Estimated by a model fitted to DFT

Fm-3m RbF(100) on P213 ZrOS(110) by estimated r2SCAN+rVV10 -> ideal work of separation 0.6 J m-2
Pb(111) on CdF2(110) (fluorite structure) by estimated r2SCAN+rVV10 (remark: this method failed a lab check: a work of adhesion's change between two substrates) -> ideal work of separation 0.7 J m-2